Machine-learning estimates for real and hypothetical materials (not first-principles results):

Calculations on the platinum(111)/N-terminated tantalum nitride (101̄2) (tungsten carbide structure) interface with ML-r2SCAN+rVV10 (remark: this method failed a lab check) yield a contact angle of 82 degrees.